Properties predicted by machine learning (not calculations)

Crystal & Space group & Case & Theory & Remark & Result \\
\hline
Li2Pt3 & P63/mmc & (10-11) surface & ML-DFT (r2SCAN) & - & surface energy 1.45 J/m2 \\
orthorhombic P & Cmce, No. 64 & Al at infinite dilution & ML-r2SCAN+rVV10 & - & heat of solution from its element 0.40 eV \\
amorphous Si37W22Ga21In20 oxide & - & - & ML-DFT (r2SCAN) & a learned potential made the glass & static dielectric constant 7.7 \\
hexagonal Ta$_3$AlC$_2$(0001)/NaCl-type terbium nitride (100) & - & - & ML-r2SCAN+rVV10 with HSE06 band edges & this method failed a lab check; 4f levels left out & electron barrier -0.28 eV \\
(101)-oriented tetragonal Bi$_8$V$_3$Ca$_4$ surface & I$\bar{4}$2m, No. 121 & - & an ML model of the study of adsorption in HSE06 (starting from r2SCAN's structures) & - & adsorption energy of H by HSE06 -0.29 eV \\
monoclinic SnBa$_2$F$_8$ & C2/m, No. 12 & - & ML-DFT (r2SCAN) & - & mean electron mass 0.81 m_e \\
NaCu2Si2AgHg2O8 & P21/c & neutral Cu vacancy, Cu-rich & ML-DFT (r2SCAN) & - & defect formation energy 1.43 eV \\
cubic cobalt aluminide (100)/ε-GaSe(0001) & - & - & ML-r2SCAN+rVV10 with HSE06 band edges & this method failed a lab check & electron barrier 0.93 eV \\
ScSn$_2$/Cd$_2$SeTe(001) interface & - & - & ML-r2SCAN with HSE06 band edges & this method failed a lab check & electron barrier -0.29 eV \\
cerium(001) coating on TiO2-terminated cubic perovskite-structured barium titanate (001) & - & - & ML-r2SCAN+rVV10 & this method failed a lab check & work of separation 2.84 J/m² \\
a-Cr$_{0.67}$Fe$_{0.22}$Pd$_{0.11}$ & - & - & ML-DFT (r2SCAN) & a learned potential made the glass; the modulus is about 15% above a fully relaxed glass's & Young's modulus 113 GPa \\
iridium(111) contact to 1L germanium monosulfide & - & - & ML-r2SCAN+rVV10 with HSE06 band edges & this method failed a lab check & electron barrier 1.02 eV \\